Estimates, from a fitted model

As discussed, the ML-estimated fundamental gap of Zn<sub>0.8</sub>Mg<sub>0.2</sub>Se is 2.9 electron volts.

The standard ML-estimated band gap of CeP2O8Cl2 is 4.11 eV.

ML-estimated enthalpy of formation [InGe<sub>2</sub>BiSe<sub>5</sub>] = -0.43 eV per atom

Here, CdH has an ML-estimated enthalpy of formation from the elements of 0.10 eV/at..

Nominal ML-estimated refraction index of In<sub>2</sub>Se<sub>2.23</sub>Te<sub>0.77</sub>: 2.72

The ML-estimated direct energy gap of (CH<sub>3</sub>NH<sub>3</sub>)<sub>3</sub>Bi<sub>2</sub>Br<sub>9</sub> is 2.74 eV.

Ba5Dy8Zn4Se21 (I4/m) / ML-estimated cell parameter a / 8.07 Å

Here we consider Ni<sub>0.34</sub>Pt<sub>0.51</sub>V<sub>2</sub>Se<sub>4</sub>, which has an ML-estimated energy gap of 0.06 electron-volts.

The reference value for the ML-estimated Debye temperature Θ_D of Nb<sub>3</sub>InCo<sub>2</sub> is 362 K.

Tb<sub>2</sub>Fe<sub>2</sub>Zn possesses an ML-estimated elastic modulus of 82 GPa.

Assume the ML-estimated mean atomic volume of BaCaPrIrO<sub>6</sub> is 14.48 Å³/atom.

Right, the ML-estimated band gap of Mn0.05Zn1.95Mo3O8 is 1.52 eV.